Surrogate-model predictions for possibly hypothetical materials

ML-r2SCAN+U run on monoclinic Hf5O16U (P2) finished: effective mass (holes) = 7.2 m0
ML-DFT-r2SCAN run on monoclinic Na2SSe2Zr (C2/m) finished: effective mass (holes) = 0.81 m0